ML-HSE06+SOC gives In₀.₁₈₇₅Al₀.₁₂₅Ga₀.₆₈₇₅As₀.₈₇₅P₀.₁₂₅/Al₀.₀₆₂₅Ga₀.₉₃₇₅P₀.₆₈₇₅Sb₀.₃₁₂₅, pseudomorphic on Al₀.₅₆₂₅Ga₀.₄₃₇₅P(001) (remark: this method failed a lab check) a CBO (Al₀.₀₆₂₅Ga₀.₉₃₇₅P₀.₆₈₇₅Sb₀.₃₁₂₅ − In₀.₁₈₇₅Al₀.₁₂₅Ga₀.₆₈₇₅As₀.₈₇₅P₀.₁₂₅) of -0.02 eV.
ML-HSE06+SOC gives InAs₁₋ₓPₓ (x = 0.75)/CdSe₁₋ₓTeₓ (x = 0.0625), pseudomorphic on In₀.₅Ga₀.₅As(001) (remark: this method failed a lab check) a CBO (CdSe₀.₉₃₇₅Te₀.₀₆₂₅ − InAs₀.₂₅P₀.₇₅) of -0.18 eV.
ML-HSE06+SOC gives In0.25Ga0.75Sb/InAs on AlAs0.375Sb0.625(001) (remark: this method failed a lab check) a CBO (InAs − In₀.₂₅Ga₀.₇₅Sb) of -0.88 eV.
ML-HSE06+SOC gives In₀.₅Al₀.₃₁₂₅Ga₀.₁₈₇₅As/HgₓCd₁₋ₓS (x = 0.3125), pseudomorphic on InP(001) (remark: this method failed a lab check) a CBO (Hg₀.₃₁₂₅Cd₀.₆₈₇₅S − In₀.₅Al₀.₃₁₂₅Ga₀.₁₈₇₅As) of -0.56 eV.
ML-HSE06+SOC predicts that In₀.₉₃₇₅Al₀.₀₆₂₅As₀.₈₇₅Sb₀.₁₂₅/In₀.₇₅Al₀.₁₂₅Ga₀.₁₂₅As₀.₇₅Sb₀.₂₅, pseudomorphic on InAs(001) (remark: this method failed a lab check) has a CBO (In₀.₇₅Al₀.₁₂₅Ga₀.₁₂₅As₀.₇₅Sb₀.₂₅ − In₀.₉₃₇₅Al₀.₀₆₂₅As₀.₈₇₅Sb₀.₁₂₅) of 0.15 eV.
ML-HSE06+SOC gives In₀.₃₇₅Ga₀.₆₂₅P₀.₅Sb₀.₅/In₀.₄₃₇₅Al₀.₀₆₂₅Ga₀.₅As, pseudomorphic on InAs(110) (remark: this method failed a lab check) a CBO (In₀.₄₃₇₅Al₀.₀₆₂₅Ga₀.₅As − In₀.₃₇₅Ga₀.₆₂₅P₀.₅Sb₀.₅) of -0.49 eV.
ML-HSE06+SOC predicts that Hg₀.₀₆₂₅Zn₀.₉₃₇₅S₀.₅Te₀.₅/ZnSe₁₋ₓTeₓ (x = 0.3125), pseudomorphic on ZnS(001) (remark: this method failed a lab check) has a CBO (ZnSe₀.₆₈₇₅Te₀.₃₁₂₅ − Hg₀.₀₆₂₅Zn₀.₉₃₇₅S₀.₅Te₀.₅) of -0.04 eV.
ML-HSE06+SOC gives Al0.125Ga0.875As0.75Sb0.25/Al0.125Ga0.875As0.5625Sb0.4375 on GaSb(001) (remark: this method failed a lab check) a CBO (Al₀.₁₂₅Ga₀.₈₇₅As₀.₅₆₂₅Sb₀.₄₃₇₅ − Al₀.₁₂₅Ga₀.₈₇₅As₀.₇₅Sb₀.₂₅) of 0.15 eV.
ML-HSE06+SOC gives GaAs/In₀.₅Al₀.₅As₀.₆₈₇₅Sb₀.₃₁₂₅, pseudomorphic on InP(110) (remark: this method failed a lab check) a CBO (In₀.₅Al₀.₅As₀.₆₈₇₅Sb₀.₃₁₂₅ − GaAs) of 0.60 eV.
ML-HSE06+SOC gives Zn₀.₄₃₇₅Mg₀.₅₆₂₅S₀.₂₅Se₀.₇₅/InₓAl₁₋ₓAs (x = 0.4375), pseudomorphic on GaAs(001) (remark: this method failed a lab check) a CBO (In₀.₄₃₇₅Al₀.₅₆₂₅As − Zn₀.₄₃₇₅Mg₀.₅₆₂₅S₀.₂₅Se₀.₇₅) of -0.04 eV.
ML-HSE06+SOC gives Zn₀.₄₃₇₅Cd₀.₃₁₂₅Mg₀.₂₅S₀.₁₂₅Te₀.₈₇₅/GaSb, pseudomorphic on AlSb(001) (remark: this method failed a lab check) a CBO (GaSb − Zn₀.₄₃₇₅Cd₀.₃₁₂₅Mg₀.₂₅S₀.₁₂₅Te₀.₈₇₅) of -0.34 eV.
ML-HSE06+SOC gives ZnS₁₋ₓTeₓ (x = 0.5)/Al₀.₅Ga₀.₅As₀.₄₃₇₅Sb₀.₅₆₂₅, pseudomorphic on InP(001) (remark: this method failed a lab check) a CBO (Al₀.₅Ga₀.₅As₀.₄₃₇₅Sb₀.₅₆₂₅ − ZnS₀.₅Te₀.₅) of 0.14 eV.
ML-HSE06+SOC gives Al₀.₁₈₇₅Ga₀.₈₁₂₅As₀.₂₅Sb₀.₇₅/In₀.₄₃₇₅Ga₀.₅₆₂₅P₀.₅Sb₀.₅, pseudomorphic on InAs₀.₅₆₂₅P₀.₄₃₇₅(001) (remark: this method failed a lab check) a CBO (In₀.₄₃₇₅Ga₀.₅₆₂₅P₀.₅Sb₀.₅ − Al₀.₁₈₇₅Ga₀.₈₁₂₅As₀.₂₅Sb₀.₇₅) of -0.20 eV.
ML-HSE06+SOC gives AlAs/AlₓGa₁₋ₓN (x = 0.125), pseudomorphic on GaN(0001) (remark: this method failed a lab check) a CBO (Al₀.₁₂₅Ga₀.₈₇₅N − AlAs) of 0.02 eV.
ML-HSE06+SOC gives AlₓGa₁₋ₓAs (x = 0.75)/GaP, pseudomorphic on InP(001) (remark: this method failed a lab check) a CBO (GaP − Al₀.₇₅Ga₀.₂₅As) of -0.33 eV.
ML-HSE06+SOC gives Al₀.₈₇₅Ga₀.₁₂₅P₀.₆₈₇₅Sb₀.₃₁₂₅/In₀.₂₅Al₀.₆₈₇₅Ga₀.₀₆₂₅P, pseudomorphic on GaAs(001) (remark: this method failed a lab check) a CBO (In₀.₂₅Al₀.₆₈₇₅Ga₀.₀₆₂₅P − Al₀.₈₇₅Ga₀.₁₂₅P₀.₆₈₇₅Sb₀.₃₁₂₅) of -0.08 eV.
ML-HSE06+SOC gives Al0.25Ga0.75Sb/Hg0.0625Cd0.9375S on InAs(001) (remark: this method failed a lab check) a CBO (Hg₀.₀₆₂₅Cd₀.₉₃₇₅S − Al₀.₂₅Ga₀.₇₅Sb) of -0.89 eV.
ML-HSE06+SOC predicts that AlSb/In₀.₀₆₂₅Ga₀.₉₃₇₅As₀.₀₆₂₅Sb₀.₉₃₇₅, pseudomorphic on InP(001) (remark: this method failed a lab check) has a CBO (In₀.₀₆₂₅Ga₀.₉₃₇₅As₀.₀₆₂₅Sb₀.₉₃₇₅ − AlSb) of -0.05 eV.
ML-HSE06+SOC gives GaN/InₓGa₁₋ₓN (x = 0.1875), pseudomorphic on In₀.₃₁₂₅Al₀.₂₅Ga₀.₄₃₇₅N(101̄0) (remark: this method failed a lab check) a CBO (In₀.₁₈₇₅Ga₀.₈₁₂₅N − GaN) of -0.37 eV.
ML-HSE06+SOC gives InAs/MgS₀.₁₂₅Se₀.₆₂₅Te₀.₂₅, pseudomorphic on InAs(001) (remark: this method failed a lab check) a CBO (MgS₀.₁₂₅Se₀.₆₂₅Te₀.₂₅ − InAs) of 1.41 eV.
ML-HSE06+SOC predicts that In₀.₉₃₇₅Ga₀.₀₆₂₅As₀.₉₃₇₅Sb₀.₀₆₂₅/Al₀.₉₃₇₅Ga₀.₀₆₂₅As₀.₀₆₂₅Sb₀.₉₃₇₅, pseudomorphic on InAs(001) (remark: this method failed a lab check) has a CBO (Al₀.₉₃₇₅Ga₀.₀₆₂₅As₀.₀₆₂₅Sb₀.₉₃₇₅ − In₀.₉₃₇₅Ga₀.₀₆₂₅As₀.₉₃₇₅Sb₀.₀₆₂₅) of 1.37 eV.
ML-HSE06+SOC predicts that AlAs/Al₀.₅₆₂₅Ga₀.₄₃₇₅As₀.₃₁₂₅P₀.₆₈₇₅, pseudomorphic on In₀.₃₇₅Al₀.₆₂₅P(001) (remark: this method failed a lab check) has a CBO (Al₀.₅₆₂₅Ga₀.₄₃₇₅As₀.₃₁₂₅P₀.₆₈₇₅ − AlAs) of -0.05 eV.
ML-HSE06+SOC predicts that InₓAl₁₋ₓSb (x = 0.5)/InAs₁₋ₓPₓ (x = 0.5), pseudomorphic on In₀.₅₆₂₅Ga₀.₄₃₇₅Sb(001) (remark: this method failed a lab check) has a CBO (InAs₀.₅P₀.₅ − In₀.₅Al₀.₅Sb) of -1.09 eV.
ML-HSE06+SOC gives AlAs₁₋ₓPₓ (x = 0.125)/GaP₁₋ₓSbₓ (x = 0.4375), pseudomorphic on Ge(110) (remark: this method failed a lab check) a CBO (GaP₀.₅₆₂₅Sb₀.₄₃₇₅ − AlAs₀.₈₇₅P₀.₁₂₅) of 0.21 eV.